crystal  space group  theory  work function Φ [eV]
(10-11) V64ZnSi31C32 surface  #187  ML-r2SCAN meta-GGA  4.25